Estimates only: a machine-learned model predicted what each named method would give, and no value below is a calculation or measurement. Some random noise has been added.

The short answer is that the estimated r2SCAN relaxed work of separation for the Al3Sc(111)/B-ended aluminium diboride-type VB2(0001) junction incorporating F at an areal density of 6.1 nm^-2 (remark: not checked against measurements) is 2.1 J/m2.
Our estimated HSE06 estimate of the pair binding energy for an interstitial B atom as a nearest neighbour of Li on the Ce sublattice in fluorite CeO2 (remark: all defects neutral) is 5.42 eV.
For a substitutional Te atom at the interface that Ge(110) forms with Sc (remark: an idealized interface), the minimum segregation energy (interface minus semiconductor interior, at the most favourable site) at the estimated r2SCAN level of theory is -2.8 eV.
Our estimated r2SCAN estimate of the segregation energy (negative when the best interface site is more stable than a site inside the semiconductor) for the PdSn3/Si(001) heterointerface hosting interstitial W (remark: an idealized interface) is -1.8 eV.
Based on estimated HSE06, the complex binding energy (sum of the two neutral formation energies minus that of the neutral pair) for Ba occupying one Ge site immediately neighbouring Se at a site normally held by Si in SiGe (F-43m) is estimated at 3.02 eV.
